ML estimates

Task: estimate the ML-HSEsol result for Ag2GaScS4 (I-4, no. 82).
Answer: predicted energy gap 2.85 eV

Q: What does ML-HSE give for Rb6Mn2Cu2Br7Cl6 (C2/m, no. 12)?
A: The predicted energy gap is 0.99 eV.

Task: estimate the ML-HSE result for RbAlP2Se7 (C2).
Answer: predicted energy gap 2.37 eV

Task: estimate the ML-HSE result for AlClF2 (P42/mnm, no. 136).
Answer: predicted energy gap 7.10 eV

Task: estimate the ML-HSE result for Fe5H15O6F34 (P1, no. 1).
Answer: predicted energy gap 2.55 eV

Task: estimate the ML-HSE result for ThAu2Si2 (P-3m1, no. 164).
Answer: predicted energy gap 0.00 eV

Q: What does ML-HSE06 with spin-orbit coupling give for Cs4Na8Ge3PS16 (P-1, no. 2)?
A: The predicted energy gap is 2.93 eV.

Task: estimate the ML-HSE result for InZn3N3 (P63/mmc, no. 194).
Answer: predicted energy gap 0.71 eV

Q: What does ML-HSE give for Pd6Ag2Te (Fm-3m)?
A: The predicted energy gap is 0.00 eV.

Q: What does ML-HSE give for Ag7NbS6 (Pc, no. 7)?
A: The predicted energy gap is 1.67 eV.

Q: What does ML-HSE give for Cs3TeN3 (C2/m, no. 12)?
A: The predicted energy gap is 2.31 eV.

Task: estimate the ML-HSE result for BaPdSbO6 (P312).
Answer: predicted energy gap 0.06 eV